These calculated values have been blurred a little, so none is exact

Within approximate HSE06, the Si$_{Hf}$-In$_{Hf}$ complex in baddeleyite-type HfO$_{2}$ (remark: some electrons of In_Hf–Si_Hf(-2) may be the host's own) is found to have a transition level ε(-2/-1) measured from the VBM of 5.11 eV.